Estimates for ideal, clean interfaces

When the MoP(0001) (P-6m2)/NiGe(011) (Pnma) interface is calculated with ML-predicted r²SCAN+rVV10, the work of separation is 4.17 J/m².
We ran ML-predicted r²SCAN+rVV10 on P42/mnm IrO2(110) on Fm-3m TaC(100) and found that its work of separation is 2.94 J/m².
When the TbHg(111) (Pm-3m)/CaF2(111) (Fm-3m) interface is calculated with ML-predicted r²SCAN+rVV10 (remark: this method failed a lab check: work of separation), the work of separation is 0.65 J/m².
When the Ti3Se4(11-20) (P63/m)/Ge2Sb2Te5(0001) (P-3m1) interface is calculated with ML-predicted r²SCAN+rVV10 (remark: this method failed a lab check: work of separation), the work of separation is 0.19 J/m².
When the TaRu(101) (P4/mmm)/YSi2(001) (I41/amd) interface is calculated with ML-predicted r²SCAN+rVV10, the work of separation is 3.51 J/m².
We ran ML-predicted r²SCAN+rVV10 on a Zr(0001) coating on PdSi(111) (MnP structure) (remark: this method has passed no lab check, and failed one on pairs that react) and found that its work of separation is 3.9 J/m².
We ran ML-predicted r²SCAN+rVV10 on the Bi2Ru2O7(110) (Fd-3m)/Nb3Se4(10-10) (P63/m) interface and found that its work of separation is 2.3 J/m².
When the HgPo(100) (Fm-3m)/Ca3VN3(100) (Cmcm) interface is calculated with ML-predicted r²SCAN+rVV10 (remark: this method failed a lab check: work of separation), the work of separation is 1.04 J/m².